# Properties predicted by machine learning for known or invented materials

At the ML-r2SCAN level, ordered BaYCuSe1.5S1.5 in Cmcm, no. 63 shows a maximum ω_LO(Γ) of 307 cm⁻¹.

At the ML-r2SCAN+U+rVV10 level, NiSe2O6F2 in P-3, no. 147 shows a maximum ω_LO(Γ) of 1008 cm⁻¹.

At the ML-r2SCAN+U level, Ca2Ni3O8 in P2/c shows a maximum ω_LO(Γ) of 720 cm⁻¹.

At the ML-r2SCAN+rVV10 level, K3NdAs2Se8 in C2/c shows a maximum ω_LO(Γ) of 319 cm⁻¹.

According to ML-r2SCAN+rVV10, ordered Sr3Sb1.5P0.5 in P21/c, no. 14 has a maximum ω_LO(Γ) of 264 cm⁻¹.

According to ML-r2SCAN+U, Ni3CaMnO6 in R-3c has a maximum ω_LO(Γ) of 651 cm⁻¹.

According to ML-r2SCAN+U, Tl2FeBr4 in I4/mmm has a maximum ω_LO(Γ) of 216 cm⁻¹.

According to ML-r2SCAN+U, NiAs2O6 in C2/c has a maximum ω_LO(Γ) of 997 cm⁻¹.

At the ML-r2SCAN level, Ca2InO3Br in P4/nmm, no. 129 shows a maximum ω_LO(Γ) of 678 cm⁻¹.

According to ML-r2SCAN, CaFe2O4-type BaLa2O4 has a maximum ω_LO(Γ) of 545 cm⁻¹.

At the ML-r2SCAN level, NdNbO4 in P4/nmm, no. 129 shows a maximum ω_LO(Γ) of 868 cm⁻¹.

According to ML-r2SCAN, Mg3Ni3H4O4F8 in Cm, no. 8 has a maximum ω_LO(Γ) of 3778 cm⁻¹.